P-3m1 MgCl2(0001) on C2/c V2Se9(110) by ML-r2SCAN+rVV10 with HSE06 band edges -> valence-band edge of MgCl2 above that of V2Se9 -3.28 eV
melt-quenched amorphous P2O5-doped TiO2 (16.3 mol% P2O5) by ML-r2SCAN with HSE06's shift (remark: a learned potential made the glass; this method failed a lab check) -> estimated band gap energy by the Tauc method 4.14 eV
cubic LiNiGa2 (space group Fm-3m) by ML-r2SCAN -> bulk resistivity at room temperature 8.2 μΩ·cm
hexagonal FeCo3 (space group P-6m2) by ML-r2SCAN -> bare plasma frequency ω_pl 6.93 eV
monoclinic LiHf2Zr5Cr2Se14 (space group C2/m) by ML-rev-vdW-DF2 -> heat of formation -1.23 eV atom⁻¹
amorphous Zn44Sn29In16W11 oxide by ML-r2SCAN+rVV10 (remark: a learned potential made the glass) -> elastic modulus 101 GPa
amorphous Sb20Si20Se60 by ML-HSE06 (remark: a learned potential made the glass) -> estimated bandgap energy with band tails omitted 2.38 eV
melt-quenched amorphous ZrO2-SiO2-La2O3 (30 mol% SiO2 and 11.1 mol% La2O3, balance ZrO2) by ML-r2SCAN+rVV10 (remark: a learned potential made the glass) -> formation energy per atom (E_form) -3.51 eV atom⁻¹